Formula  Space group  System  Theory  Remark  Result
SmN0.39O0.91/4H-SiC  -  -  ML-r2SCAN with hybrid band edges  a learned potential made the glass; this method failed a lab check; 4f levels left out  ΔE_c (barrier for electrons) -0.54 eV
TaN(100)/1L-GaS contact  -  -  ML-r2SCAN+rVV10  -  ideal work of separation (unrelaxed) 2.09 J/m2
In0.5Ga0.5As0.9375P0.0625/Al0.9375In0.0625P heterostructure on GaP(001)  -  -  ML-HSE06 + SOC  this method failed a lab check  hole barrier from In0.5Ga0.5As0.9375P0.0625 into In0.0625Al0.9375P 1.35 eV
Ag(110)/1L-GaSe contact  -  -  ML-r2SCAN+rVV10 with HSE06 band edges  this method failed a lab check  electron injection barrier 0.53 eV
KMg2S2ScSe2  P-1, #2  -  ML-DFT (r2SCAN)  -  bulk modulus B 41.8 GPa
C6H9ClCuN2O4  P-1, #2  for T = 300 K  ML-DFT (r2SCAN)  -  isotopically pure lattice thermal conductivity 1.63 W/(m K)
CsMo2NbTe4  Pna21  -  ML-r2SCAN+rVV10  -  effective mass of a hole (m*_h) 1.65 m_0
HfMgN3V  P21/m, #11  -  ML-DFT (r2SCAN)  -  predicted VBM–CBM gap 0.00 eV
B2CaO8PbSi  P312, #149  -  ML-r2SCAN+rVV10 and HSE06  -  clamped-ion dielectric permittivity ε(∞) 3.58
CrGe6Pt2  C2/m, #12  -  ML-DFT (r2SCAN)  -  ΔH_f -0.17 eV atom⁻¹
amorphous Ta67Ca33  -  -  ML-DFT (r2SCAN)  a learned potential made the glass  gravimetric density 8.87 g/cm³
β-Al1.5Ga0.5O3/β-Al1.25In0.25Ga0.5O3 on β-In0.25Ga1.75O3(001)  -  -  an ML model of a dielectric-dependent hybrid + SOC  this method failed a lab check  hole barrier from β-Al1.5Ga0.5O3 into β-Al1.25In0.25Ga0.5O3 -0.04 eV
TbY3W4Br4O16  P-1  -  ML-DFT (r2SCAN)  -  conduction-band effective mass 3.6 m_0
Co9Th2Zr  R-3m, #166  (10-14)-oriented surface  ML-DFT (r2SCAN)  -  E_surf 1.83 J/m2
cubic Laves phase yttrium dialuminide  -  Al_Y–Y_Al double antisite, charge: 0  ML-DFT (r2SCAN)  -  energy cost of swapping two nearby atoms 3.35 eV
(Ta2O5)0.869(HfO2)0.131 glass  -  -  ML-r2SCAN+rVV10  a learned potential made the glass  Young's modulus 95 GPa